tetragonal Pd4S (100) deposited on hexagonal BaAgP (0001)
functional: ML-r²SCAN+rVV10 with HSE06 band edges
remark: this method failed a lab check
Ec − EF at the interface: 0.82 eV

C49 ZrSi2 (001) deposited on trirutile MgSb2O6 (001), lattice match 2
functional: ML-r²SCAN+rVV10 with HSE06 band edges
remark: this method failed a lab check
Ec − EF at the interface: 0.17 eV

tetragonal TaAs (103) deposited on K2NiF4-type Ba2ZrS4 (001)
functional: ML-r²SCAN+rVV10 with HSE06 band edges
remark: this method failed a lab check
Ec − EF at the interface: -0.37 eV

cubic ScSe (100) deposited on hexagonal Si3N4 (10-10)
functional: ML-r²SCAN+rVV10 with HSE06 band edges
remark: this method failed a lab check
Ec − EF at the interface: 3.21 eV

I4/mmm TiAl3(112) on R-3m KLaO2(10-14)
functional: ML-r²SCAN+rVV10 with HSE06 band edges
remark: this method failed a lab check
Ec − EF at the interface: 1.42 eV

hexagonal C (0001) deposited on cubic KMgF3 (100)
functional: ML-r²SCAN+rVV10 with HSE06 band edges
remark: this method failed a lab check
Ec − EF at the interface: 5.04 eV

I4/mmm Pt2Si(112) on F-43m SiC(110)
functional: ML-r²SCAN+rVV10 with HSE06 band edges
remark: this method failed a lab check
Ec − EF at the interface: 0.68 eV

tetragonal HfH2 (101) deposited on bixbyite Gd2O3 (110)
functional: ML-r²SCAN+rVV10 with HSE06 band edges
remark: this method failed a lab check; 4f levels left out
Ec − EF at the interface: 1.23 eV

Pm-3m ScRh3(110) on R-3m Bi2Te3(0001)
functional: ML-r²SCAN+rVV10 with HSE06 band edges
remark: this method failed a lab check
Ec − EF at the interface: -0.47 eV

hexagonal Co (10-11) deposited on monoclinic V2O5 (001)
functional: ML-r²SCAN+rVV10 with HSE06 band edges
remark: this method failed a lab check
Ec − EF at the interface: 0.30 eV

hexagonal Yb3Si5 (10-10) deposited on cubic SrSe (100)
functional: ML-r²SCAN+rVV10 with HSE06 band edges
remark: this method failed a lab check
Ec − EF at the interface: 0.96 eV

cubic YMg (100) deposited on rhombohedral CaCN2 (01-12)
functional: ML-r²SCAN+rVV10 with HSE06 band edges
remark: this method failed a lab check
Ec − EF at the interface: 1.10 eV

cubic NiAl (110) deposited on orthorhombic CaB2O4 (001)
functional: ML-r²SCAN+rVV10 with HSE06 band edges
remark: this method failed a lab check
Ec − EF at the interface: 3.07 eV

rhombohedral PdCoO2 (01-12) deposited on rhombohedral NaBiO3 (0001)
functional: ML-r²SCAN+rVV10 with HSE06 band edges
remark: this method failed a lab check
Ec − EF at the interface: -0.34 eV

cubic VN (100) deposited on cubic CoO (100)
functional: ML-r²SCAN+rVV10 with HSE06 band edges
remark: this method failed a lab check
Ec − EF at the interface: 1.71 eV

L12 NbRh3 (110) deposited on orthorhombic LaGaO3 (100)
functional: ML-r²SCAN+rVV10 with HSE06 band edges
remark: this method failed a lab check
Ec − EF at the interface: 2.09 eV

cubic TiN (100) deposited on monoclinic LuTaO4 (010)
functional: ML-r²SCAN+rVV10 with HSE06 band edges
remark: this method failed a lab check
Ec − EF at the interface: 0.46 eV

Cmcm TaB(010) on F-43m GaP(110)
functional: ML-r²SCAN+rVV10 with HSE06 band edges
remark: this method failed a lab check
Ec − EF at the interface: 1.32 eV

I4/mmm NbGa3(001) on P63mc GaN(11-20)
functional: ML-r²SCAN+rVV10 with HSE06 band edges
remark: this method failed a lab check
Ec − EF at the interface: 0.97 eV

cubic NiMnSb (111) deposited on tetragonal ZnGeP2 (100)
functional: ML-r²SCAN+rVV10 with HSE06 band edges
remark: this method failed a lab check
Ec − EF at the interface: 1.23 eV

hexagonal MnAs (10-10) deposited on trigonal MgBe2N2 (10-11)
functional: ML-r²SCAN+rVV10 with HSE06 band edges
remark: this method failed a lab check
Ec − EF at the interface: 4.44 eV

orthorhombic Ni2Si (001) deposited on orthorhombic Sr3GeO (100)
functional: ML-r²SCAN+rVV10 with HSE06 band edges
remark: this method failed a lab check
Ec − EF at the interface: 0.85 eV

tetragonal Nb5Ge3 (101) deposited on orthorhombic CsS (011)
functional: ML-r²SCAN+rVV10 with HSE06 band edges
remark: this method failed a lab check
Ec − EF at the interface: 1.36 eV

tetragonal CuAu (110) deposited on cubic BP (110)
functional: ML-r²SCAN+rVV10 with HSE06 band edges
remark: this method failed a lab check
Ec − EF at the interface: 1.28 eV